Learned estimates of DFT results (not simulated directly).

Q: What does ML-r2SCAN+rVV10 give for Na4MgCrO6 [P2/c, #13]?
A: The modulus of rigidity (G) is 61 GPa.

Task: estimate the ML-r2SCAN with HSE06 band edges result for the Zr2Ga/Si(111) metal-semiconductor junction (remark: this method failed a lab check).
Answer: Schottky barrier to the conduction band 0.32 eV

Task: estimate the ML-r2SCAN+rVV10 with HSE06 band edges result for palmierite-type Ba3P2O8(0001) on hexagonal Si3N4(10-10).
Answer: valence-band offset (Ba3P2O8 minus Si3N4) -2.11 eV

Q: What does ML-r2SCAN+rVV10 with HSE06 band edges give for RuAl(110) on a Nb2O5(111) (B-type pentoxide structure) substrate?
A: The Schottky barrier to the conduction band is 0.55 eV.

Q: What does ML-HSE06 give for a (001)-oriented surface of C5H6LiN3O3 [P2_1/c, #14] (from the bulk band edges)?
A: The ionization potential (IP) is 6.79 eV.

Task: estimate the ML-r2SCAN+rVV10 result for cubic CdF2(110)/zircon-type HfSiO4(110) (remark: this method failed a lab check).
Answer: interfacial work of separation 1.43 J/m²

Task: estimate the ML-r2SCAN+rVV10 result for NaCuIn2Te4 [C2/m, #12].
Answer: predicted energy band gap 0.62 eV

Q: What does ML-r2SCAN give for CaNiPt4 [P-6m2]?
A: The predicted energy band gap is 0.00 eV.